Surrogate-model predictions

crystal & theory & remark & work per unit area to separate the interface into two free surfaces [J/m2] \\
\hline
InTe(100) on Zr9S2(001) & surrogate r²SCAN+rVV10 & - & 2.6 \\
HfGe2(010) on Sb2Te(0001) & surrogate r²SCAN+rVV10 & - & 1.1 \\
NdCd(110) on Hf(0001) & surrogate r²SCAN+rVV10 & - & 2.6 \\
BP(110) on KO(010) & surrogate r²SCAN+rVV10 & - & 0.5 \\
Im-3m Mo(100) on Cmcm CaTi2O4(001) & surrogate r²SCAN+rVV10 & - & 2.7 \\
P63mc AlN(11-20) on Pnma Sr2Sn(100) & surrogate r²SCAN+rVV10 & - & 1 \\
hexagonal C(0001) on ScNi2(111) & surrogate r²SCAN+rVV10 & - & 1.2 \\
InOF(101) on NbFeSb(110) & surrogate r²SCAN+rVV10 & - & 1.8 \\
I41md TaP(001) on I4/mmm NbGa3(112) & surrogate r²SCAN+rVV10 & - & 4.5 \\
Ba2In2O5(100) on GeS(100) & surrogate r²SCAN+rVV10 & - & 1.1 \\
LaCuOSe(102) on ThOS(001) & surrogate r²SCAN+rVV10 & - & 1 \\
Pm-3m TiTc(100) on Pmc21 AlGaN2(010) [wurtzite (10-10)] & surrogate r²SCAN+rVV10 & this method failed a lab check: work of separation & 2.7 \\